Estimates from a network trained on simulations for real and hypothetical materials:

Calculations on Y$_{12}$Co$_{6}$Al (space group Im$\bar{3}$) with ML-r2SCAN yield a bulk elastic modulus of 54 GPa.

With ML-r2SCAN+rVV10, we obtain for BaSrAg$_{2}$Sb$_{2}$ (space group P$\bar{3}$m1) an electron effective mass of 0.43 mₑ.

Calculations on BaGa$_{2}$CoO$_{5}$ (space group Pnma) with ML-r2SCAN+U yield a formation energy from the elements of -2.21 eV atom⁻¹.

Calculations on ZrGe$_{2}$(010) on top of AgInS$_{2}$(101) with ML-r2SCAN+rVV10 (remark: this method failed a lab check) yield a work of separation of 1.70 J m⁻².